Machine-learning estimates, not calculations

Pm-3m HfRu(110) on P42/mnm RuO2(110) / surrogate r2SCAN+rVV10 / ideal work of separation (W_sep): 4.33 J m⁻²
InGaSb2(100) [zincblende (110)]/LaFeO3(100) interface / surrogate r2SCAN+rVV10 / ideal work of separation (W_sep): 0.79 J m⁻²
Tc(0001)/HoTe(100) interface / surrogate r2SCAN+rVV10 / ideal work of separation (W_sep): 2.33 J m⁻²
Al(100)/BaTe3(001) interface / surrogate r2SCAN+rVV10 (remark: this method failed a lab check: work of separation) / ideal work of separation (W_sep): 0.99 J m⁻²
Cu(111)/MoSe2(0001) interface / surrogate r2SCAN+rVV10 (remark: this method failed a lab check: work of separation) / ideal work of separation (W_sep): 0.97 J m⁻²
V3B4(110)/NbRu(101) interface / surrogate r2SCAN+rVV10 / ideal work of separation (W_sep): 4.65 J m⁻²
YAg(110)/Cu(110) interface / surrogate r2SCAN+rVV10 / ideal work of separation (W_sep): 3.16 J m⁻²
ScAlN2(100) [wurtzite (11-20)]/TlAgTe(001) interface / surrogate r2SCAN+rVV10 / ideal work of separation (W_sep): 0.79 J m⁻²
MgPd(110)/ScAuSn(110) interface / surrogate r2SCAN+rVV10 (remark: this method failed a lab check: work of separation) / ideal work of separation (W_sep): 2.75 J m⁻²
CoSi2(110)/RuO2(110) interface / surrogate r2SCAN+rVV10 / ideal work of separation (W_sep): 2.87 J m⁻²
CsCl(110)/FeSe2(101) interface / surrogate r2SCAN+rVV10 / ideal work of separation (W_sep): 0.27 J m⁻²
FeNi(101)/Ru2B3(10-10) interface / surrogate r2SCAN+rVV10 / ideal work of separation (W_sep): 4.68 J m⁻²
NbAs(001)/SrF2(110) interface / surrogate r2SCAN+rVV10 (remark: this method failed a lab check: work of separation) / ideal work of separation (W_sep): 0.83 J m⁻²
TiC(100)/cubic CdS(110) interface / surrogate r2SCAN+rVV10 (remark: this method failed a lab check: work of separation) / ideal work of separation (W_sep): 0.66 J m⁻²
Sr3SnO(110)/YbIn(110) interface / surrogate r2SCAN+rVV10 / ideal work of separation (W_sep): 1.09 J m⁻²
CdTe(110)/HfS2(0001) interface / surrogate r2SCAN+rVV10 / ideal work of separation (W_sep): 0.2 J m⁻²
Ba3As2O8(0001)/ScAl3N4(010) [wurtzite (11-20)] interface / surrogate r2SCAN+rVV10 / ideal work of separation (W_sep): 0.97 J m⁻²
KNdTe2(0001)/BeO(10-10) interface / surrogate r2SCAN+rVV10 / ideal work of separation (W_sep): 0.35 J m⁻²
RuAl(100)/GeS(100) interface / surrogate r2SCAN+rVV10 (remark: this method failed a lab check: work of separation) / ideal work of separation (W_sep): 3.47 J m⁻²
Nb3Si(100)/BaPd(111) interface / surrogate r2SCAN+rVV10 / ideal work of separation (W_sep): 2.06 J m⁻²
Sr3Sn2O7(100)/LaSF(001) interface / surrogate r2SCAN+rVV10 / ideal work of separation (W_sep): 0.9 J m⁻²
TaP(101)/Mo3B2(100) interface / surrogate r2SCAN+rVV10 / ideal work of separation (W_sep): 3.98 J m⁻²
Ca4Bi2O(001)/InGaO3(10-12) interface / surrogate r2SCAN+rVV10 / ideal work of separation (W_sep): 1.2 J m⁻²
HfH2(101)/TaAs(001) interface / surrogate r2SCAN+rVV10 / ideal work of separation (W_sep): 3.41 J m⁻²